Crystal	Space group	Case	Theory	Remark	Result
tetragonal Nb21S8	#87	-	ML-r2SCAN+rVV10	-	estimated energy gap 0.0 eV
NMoO2(AsO4)	P21/c	-	ML-DFT (r2SCAN)	-	G 18 GPa
hexagonal Ni3VP3	#193	(0001) face	ML-r2SCAN+rVV10	-	surface energy γ 1.5 J/m^2
triclinic C4H6N2O4	#2	-	ML-r2SCAN+rVV10	without LO-TO splitting	highest optical phonon frequency at Γ 3465 cm⁻¹
TiN(001)/BN(0001) (layered boron nitride structure)	-	-	ML-r2SCAN+rVV10 with HSE06 band edges	-	n-type Schottky barrier height 1.5 eV
trigonal Li4C4Bi	#164	-	ML-r2SCAN, quasi-harmonic to first order	-	direction-averaged linear expansion coefficient αL(300 K) computed with the r2SCAN functional 21 10⁻⁶/K
Sc2TeS2	Fddd	-	ML-r2SCAN+rVV10	-	mh 0.4 mₑ
LaTc on amorphous Al2O3 with 4.5 O/nm² between them	-	-	ML-DFT (r2SCAN)	a learned potential made the glass	ideal work of separation with unrelaxed surfaces 2.6 J/m^2
tetragonal TiCd2SiP4	#82	-	ML-DFT (r2SCAN)	-	ε_elec from r2SCAN 11
La2InH2	Pmmm	-	ML-DFT (r2SCAN)	-	unscreened plasma frequency 3.0 eV
monoclinic Be5PoTe4	#14	-	ML-r2SCAN+rVV10	-	G 37 GPa
a-AlScO3/AlGaAs2 interface	-	-	ML-r2SCAN with hybrid band edges	a learned potential made the glass; this method failed a lab check	CBO (AlScO3 minus AlGaAs2) 1.5 eV